SrZnAsO4·H2O (Cc) was studied in ML-HSE06, where its predicted band gap equals 4.85 eV.

Na4Ga3Sn3O12(OH) (P63) was studied in ML-HSE06, where its predicted band gap equals 4.04 eV.

ErYSe2 (P4/mmm) was studied in ML-HSE06 (remark: 4f levels left out), where its predicted band gap equals 0.00 eV.

Sr2AgF6 (Cmce) was studied in ML-HSEsol, where its predicted band gap equals 3.30 eV.

Ti3NbC3 (Cmcm) was studied in ML-HSE06, where its predicted band gap equals 0.00 eV.

CuScTe2 (P2/m) was studied in ML-HSE06, where its predicted band gap equals 0.49 eV.

Within ML-HSE06, PaTa2Re3O18 (Pmc21) is found to have a predicted band gap of 3.60 eV.

Within ML-HSE06, SrLa8MgSi6O26 (P3) is found to have a predicted band gap of 6.45 eV.